Sr2CaAs2 in P-3m1 / ML-r2SCAN and r2SCAN+rVV10 / low-frequency dielectric constant 18.6
KV(HPO4)(PO4) in Pc, V–P antisite pair, charge: 0 / ML-r2SCAN+U / energy required to interchange two atoms on nearby lattice sites 1.49 eV
(110) CdCaSe2 surface in I-42d / an ML model of the study of adsorption in HSE06+D4 (starting from r2SCAN+rVV10's structures) / HSE06+D4 adsorption energy of oxygen 1.70 eV
(110) MnB2 surface in Pmmn / ML-r2SCAN+rVV10 / E_vac − EF 5.01 eV
largely disordered Al3Pt/amorphous ZrO2 stack, with 2 O/nm² at the interface / ML-r2SCAN (remark: a learned potential made the glass) / unrelaxed W_sep 3.15 J m-2
orthorhombic Ir2Si(100)/cubic ZnTe(110) interface / ML-r2SCAN+rVV10 with HSE06 band edges (remark: this method failed a lab check) / Schottky barrier height for electrons 1.21 eV
Ba4Al6Zn3Si5As20 in P1 / ML-r2SCAN / estimated bandgap energy 0.71 eV
Pnma Na2S5(110) on R-3m MgAl2Se4(0001) / ML-r2SCAN+rVV10 with HSE06 band edges / valence band offset Ev(film) − Ev(substrate) 0.16 eV